Surrogate-model predictions

formula  symmetry  case  functional  result
α-Al2O3  -  C on Al's site next to Ta on Al's site  estimated HSE06  binding energy (positive if they attract) (C_Al(0) + Ta_Al(+1) → C_Al–Ta_Al(+1)) 2.35 eV
hexagonal BN  -  Si on the B sublattice directly beside substitutional N on the B site  ML-estimated HSE06  equilibrium binding energy at the valence band's top -0.99 eV
β-Ga2O3  -  complex of Cd on the Ga site and Nb on the Ga site  ML-estimated HSE06  neutral binding energy 3.23 eV
2H-AlN  -  vacant aluminum site beside a vacant aluminum site  ML-predicted HSE06  binding energy (positive if they attract) (v_Al(0) + v_Al(+1) → v_Al–v_Al(+1)) 0.83 eV
polar orthorhombic HfO2  -  single Be atom replacing Hf directly beside the As-on-Hf substitution  surrogate HSE06  energy lowering upon pairing, As_Hf(-1) + Be_Hf(-2) → As_Hf–Be_Hf(-3) 0.24 eV
rutile TiO2  -  nearest-neighbour pair of substitutional Ge on the Ti site and an interstitial Cr atom  ML-predicted HSE06  binding energy (positive if they attract) (Ge_Ti(0) + Cr_i(+1) → Ge_Ti–Cr_i(+1)) 0.1 eV
zinc-blende GaP  -  nearest-neighbor pair of a Li_Ga substitution and In in place of one Ga atom  ML-predicted HSE06  binding energy with pair and constituents neutral 0.1 eV
4H-SiC  -  nearest-neighbour configuration of a single Cl atom replacing C and a single Cl atom replacing C  ML-estimated HSE06  binding energy associated with Cl_C(+3) + Cl_C(+3) → Cl_C–Cl_C(+6) -3.21 eV
alpha-quartz SiO2  P3221  As substituting for Si paired with Ba at a Si site  ML-estimated HSE06  binding energy associated with As_Si(0) + Ba_Si(-2) → As_Si–Ba_Si(-2) 0.69 eV
silicon  -  Co_Si-Cu_Si complex  ML-estimated HSE06  binding energy evaluated at the conduction band's bottom 0.94 eV
wurtzite GaN  -  one Al atom in place of a host Ga atom as a nearest neighbour of Ni substituting for Ga  ML-predicted HSE06  stabilization energy of the pair in Al_Ga(0) + Ni_Ga(0) → Al_Ga–Ni_Ga(0) -0.02 eV
wurtzite ZnO  P63mc  interstitial Zn with interstitial Zn as its nearest neighbour  ML-HSE06  binding energy, neutral complex from neutral partners -0.53 eV
alpha-Ge  -  C substituting for Ge and a single Co interstitial on neighbouring sites  ML-predicted HSE06  stabilization energy of the pair in C_Ge(0) + Co_i(+1) → C_Ge–Co_i(+1) -0.01 eV
rhombohedral LaAlO3  R-3c  gallium replacing a lanthanum atom next to interstitial oxygen  ML-estimated HSE06  energy released by the reaction Ga_La(0) + O_i(0) → Ga_La–O_i(0) 0.43 eV
monoclinic ZrO2  -  Ti_Zr-Zn_Zr complex  ML-predicted HSE06  binding energy (positive if they attract) (Ti_Zr(+2) + Zn_Zr(+1) → Ti_Zr–Zn_Zr(+3)) 0.12 eV
diamond (C)  -  substitutional B on the C sublattice paired with a N atom at an interstitial site  surrogate HSE06  binding energy (positive if they attract) (B_C(-1) + N_i(-1) → B_C–N_i(-2)) -0.93 eV
zinc-blende ZnTe  -  Ta replacing a Zn atom paired with the Zn vacancy  surrogate HSE06  neutral complex dissociation energy 1.88 eV
crystalline InGaZnO4, with Ga and Zn ordered in rows  -  Ca_In-Si_Ga complex  surrogate HSE06  fixed-charge binding energy (q = +1) 0.21 eV
bixbyite In2O3  -  Mn_In-Te_O pair  estimated HSE06  binding energy, neutral complex from neutral partners 0.65 eV
beta-Si3N4  P63/m  Zr replacing a Si atom beside an Al atom occupying a Si site  surrogate HSE06  binding energy (positive if they attract) (Al_Si(-1) + Zr_Si(-1) → Al_Si–Zr_Si(-2)) -0.58 eV
molybdenite (MoS2)  P63/mmc  Li_Mo-Li_i pair  estimated HSE06  binding energy of the complex formed via Li_Mo(-1) + Li_i(+1) → Li_Mo–Li_i(0) 0.95 eV
rutile SnO2  -  Ga at an O site paired with an extra, interstitial Mn atom  ML-predicted HSE06  defect-pair binding energy for Ga_O(-1) + Mn_i(+1) → Ga_O–Mn_i(0) 1.59 eV